Surrogate-model predictions

| Crystal | Space group | System | Theory | Result |
|---|---|---|---|---|
| zinc-blende GaP | - | single Cd atom replacing Ga in the first coordination shell of Mn occupying one Ga site | estimated HSE06 | reaction energy gain for Cd_Ga(-1) + Mn_Ga(-1) → Cd_Ga–Mn_Ga(-2) -0.28 eV |
| 2H-AlN | - | complex of sulfur in place of one nitrogen atom and an extra, interstitial carbon atom | ML-HSE06 | energy lowering upon pairing, S_N(+1) + C_i(+2) → S_N–C_i(+3) -1.09 eV |
| hafnon, HfSiO4 | - | empty Hf lattice site next to a single Hf vacancy | ML-HSE06 | binding energy (positive if they attract) (Fermi level at mid-gap) -2.78 eV |
| SiGe, ordered as zinc blende (the real alloy is random) | - | Sc_Ge-V_Ge pair | surrogate HSE06 | binding energy evaluated at mid-gap 0.67 eV |
| wurtzite ZnO | - | H_i-Zn_i complex | ML-HSE06 | binding energy (positive if they attract) (between neutral defects) -0.23 eV |
| rock-salt MgO | - | Al on Mg's site next to Te on O's site | ML-estimated HSE06 | neutral complex dissociation energy 0.44 eV |
| 3C-SiC | F-43m | nearest-neighbour pair of a single Sb atom replacing Si and substitutional Ag on the C site | ML-HSE06 | binding energy of the -2 complex 1.73 eV |
| diamond cubic Si | - | extra, interstitial Cr atom beside S replacing a Si atom | ML-HSE06 | energy lowering upon pairing, S_Si(0) + Cr_i(0) → S_Si–Cr_i(0) 1.4 eV |
| zinc-blende GaAs | - | B on Ga's site next to Ca on Ga's site | estimated HSE06 | binding energy (positive if they attract) (B_Ga(0) + Ca_Ga(-1) → B_Ga–Ca_Ga(-1)) 0.22 eV |
| 2H-WSe2 | P63/mmc | Be on W's site next to Si on Se's site | ML-HSE06 | fixed-charge binding energy for Be_W(0) + Si_Se(0) + h⁺ → Be_W–Si_Se(+1) 1.66 eV |
| α-Al2O3 | - | Na interstitial beside Sn in place of one Al atom | ML-predicted HSE06 | energy lowering upon pairing, Sn_Al(+1) + Na_i(+1) → Sn_Al–Na_i(+2) -0.35 eV |
| crystalline InGaZnO4, with Ga and Zn ordered in rows | - | substitutional Ta on the Zn site with the Te-on-O substitution as its nearest neighbour | estimated HSE06 | binding energy of the +5 complex -1.15 eV |
| β-Si3N4 | P63/m | Y on the Si sublattice directly beside an interstitial O atom | surrogate HSE06 | stabilization energy of the pair in Y_Si(+1) + O_i(0) → Y_Si–O_i(+1) 1.39 eV |
| wurtzite GaN | P63mc | complex of an interstitial O atom and a single Li atom replacing Ga at nearest-neighbour separation | surrogate HSE06 | binding energy associated with Li_Ga(0) + O_i(+1) → Li_Ga–O_i(+1) 2.16 eV |
| rutile GeO2 | - | complex of Sc occupying one Ge site and Al occupying one Ge site at nearest-neighbour separation | estimated HSE06 | pair binding energy (Al_Ge(0) + Sc_Ge(+1) → Al_Ge–Sc_Ge(+1)) 0.77 eV |
| β-Ga2O3 | - | C on the O sublattice and Ag occupying one Ga site on neighbouring sites | ML-estimated HSE06 | reaction energy gain for Ag_Ga(-2) + C_O(+4) → Ag_Ga–C_O(+2) 3.88 eV |
| zircon (ZrSiO4) | - | one Fe atom in an interstitial position directly beside the P-on-Zr substitution | surrogate HSE06 | pair binding energy (P_Zr(-1) + Fe_i(+1) → P_Zr–Fe_i(0)) 2.32 eV |
| ZnTe | F-43m | P substituting for Te next to a Si_Zn substitution | ML-estimated HSE06 | binding energy when E_F lies at mid-gap 1.03 eV |
| diamond | - | Co_i interstitial beside a Be_C substitution | surrogate HSE06 | binding energy (positive if they attract) (Be_C(-2) + Co_i(+1) → Be_C–Co_i(-1)) 3.57 eV |
| tetragonal SrTiO3 | - | Sn-on-Ti substitution and substitutional Fe on the Ti site side by side | ML-HSE06 | binding energy at E_F = the host's own trapped hole's level 0.07 eV |
| h-BN | P63/mmc | interstitial Cu next to interstitial vanadium (V, which isn't a vacancy) | ML-HSE06 | pairing energy (energy released on pairing) for (Cu$_{\mathrm{i}}$–vanadium$_{\mathrm{i}}$) (q = +2) from Cu$_{\mathrm{i}}$ (q = +1) + vanadium$_{\mathrm{i}}$ (q = +1) -0.37 eV |
| GaSb-I | - | In on Ga's site next to P on Ga's site | ML-HSE06 | pair binding energy (In_Ga(0) + P_Ga(0) → In_Ga–P_Ga(0)) 0.16 eV |
| litharge-type SnO | - | P at a site normally held by Sn as a nearest neighbour of interstitial Na | estimated HSE06 | reaction energy gain for P_Sn(-1) + Na_i(+1) → P_Sn–Na_i(0) 0.69 eV |
| monoclinic hafnia | - | vanadium interstitial defect paired with carbon replacing oxygen | surrogate HSE | binding energy of the complex (neutral pair from neutral constituents, positive = bound) 3.79 eV |
| hexagonal La2O3 | - | As on O's site next to interstitial C | ML-predicted HSE06 | reaction energy gain for As_O(+1) + C_i(+4) → As_O–C_i(+5) 0.36 eV |
| In0.5Ga0.5As, with In and Ga in alternate (001) planes (the real alloy is mostly random) | - | P in place of one In atom beside Mo in place of one In atom | surrogate HSE06 | binding energy (positive if they attract) (Mo_In(+1) + P_In(+2) → Mo_In–P_In(+3)) -0.42 eV |
| diamond-cubic Ge | Fd-3m | N atom occupying a Ge site paired with a F interstitial | ML-estimated HSE06 | Fermi-level-dependent binding energy at mid-gap 1.06 eV |
| 2H-WS2 | P63/mmc | nearest-neighbor pair of a Ni atom at an interstitial site and Nb in place of one W atom | estimated HSE06 | binding energy associated with Nb_W(-1) + Ni_i(0) → Nb_W–Ni_i(-1) 0.09 eV |
| monoclinic ZrO2 | - | Cl on O's site next to Se on O's site | ML-estimated HSE06 | binding energy of the +3 complex 0.29 eV |
| 2H-MoS2 | - | Ca atom occupying a Mo site next to Na substituting for Mo | ML-predicted HSE06 | binding energy at E_F = the valence band's top 1.96 eV |
| bixbyite In2O3 | Ia-3 | substitutional tungsten on the indium sublattice paired with a Cu_i interstitial | ML-HSE06 | charge-conserving binding energy for W_In(+3) + Cu_i(+1) + e⁻ → W_In–Cu_i(+3) -0.4 eV |
| cubic BAs | F-43m | Mg at a B site beside C substituting for As | ML-HSE06 | binding energy of the complex formed via C_As(-1) + Mg_B(-1) + h⁺ → C_As–Mg_B(-1) 0.66 eV |